Estimated by a model fitted to DFT

Within surrogate DFT-HSE06, a Be–Fe defect pair (Be_Si–Fe_Si) in low quartz (SiO2) is found to have an Eb (positive = bound) for Be_Si^{0} + Fe_Si^{1+} -> (Be_Si-Fe_Si)^{1+} of 1.24 eV.
N on As's site next to interstitial Cu in zinc-blende GaAs (F-43m) was studied in ML-predicted DFT-HSE06, where its Eb (positive = bound) for neutral pair from neutral constituents equals 0.32 eV.
Within surrogate DFT-HSE06, an As–Na defect pair (As_Si–Na_i) in zinc blende Si0.5Ge0.5 (an ordered alloy) is found to have an Eb (positive = bound) for As_Si^{1+} + Na_i^{1+} + 2 e⁻ -> (As_Si-Na_i)^{0} of 0.16 eV.
Within ML-predicted DFT-HSE06, a Se–O defect pair (Se_O–O_i) in monoclinic Ga2O3 is found to have an Eb (positive = bound) for neutral pair from neutral constituents of 0.38 eV.